Estimated by a model fitted to DFT

{"compound": "film of PtSe2 (0001) on MoC (10-11)", "method": "ML-r2SCAN+rVV10", "work of interfacial separation [J/m²]": 1.46}
{"compound": "film of ScB2 (0001) on TiSb2 (101)", "method": "ML-r2SCAN+rVV10", "work of interfacial separation [J/m²]": 2.8}
{"compound": "film of HfSi (110) on NaF (100)", "method": "ML-r2SCAN+rVV10", "remark": "this method failed a lab check: work of separation", "work of interfacial separation [J/m²]": 0.67}
{"compound": "film of Co2AlSi2 (11-20) on RuGe (100)", "method": "ML-r2SCAN+rVV10", "remark": "this method failed a lab check: work of separation", "work of interfacial separation [J/m²]": 3.02}
{"compound": "Im-3m Ir3Ge7(100) on Pm-3m RuAl(100)", "method": "ML-r2SCAN+rVV10", "work of interfacial separation [J/m²]": 4.79}
{"compound": "Cmcm ScSi(010) on Pmmn RuB2(001)", "method": "ML-r2SCAN+rVV10", "work of interfacial separation [J/m²]": 3.63}
{"compound": "film of Hf3Si2 (100) on Ir (110)", "method": "ML-r2SCAN+rVV10", "work of interfacial separation [J/m²]": 5.93}
{"compound": "film of MgB2 (10-11) on hexagonal CdSe (10-10)", "method": "ML-r2SCAN+rVV10", "remark": "this method failed a lab check: work of separation", "work of interfacial separation [J/m²]": 1.13}
{"compound": "Al3Sc(111) on NbN(001) (rock salt structure)", "method": "ML-r2SCAN+rVV10", "remark": "this method has passed no lab check, and failed one on pairs that react", "work of separation (WoS) [J/m²]": 1.78}
{"compound": "film of YNi2 (110) on Hf3Te2 (001)", "method": "ML-r2SCAN+rVV10", "work of interfacial separation [J/m²]": 1.62}
{"compound": "film of Zr2Ni (110) on MoSi2 (110)", "method": "ML-r2SCAN+rVV10", "work of interfacial separation [J/m²]": 3.83}
{"compound": "film of NiAs (10-11) on Ti2C (110)", "method": "ML-r2SCAN+rVV10", "work of interfacial separation [J/m²]": 4.46}
{"compound": "Pm-3m LaPd3(100) on F-43m YPtSb(100)", "method": "ML-r2SCAN+rVV10", "remark": "this method failed a lab check: work of separation", "work of interfacial separation [J/m²]": 2.61}
{"compound": "film of PdSb2 (100) on NaCl (100)", "method": "ML-r2SCAN+rVV10", "remark": "this method failed a lab check: work of separation", "work of interfacial separation [J/m²]": 0.2}
{"compound": "film of WN (10-10) on PrCd (111)", "method": "ML-r2SCAN+rVV10", "work of interfacial separation [J/m²]": 2.16}
{"compound": "film of Zr2Se (100) on VRh3 (100)", "method": "ML-r2SCAN+rVV10", "work of interfacial separation [J/m²]": 3.48}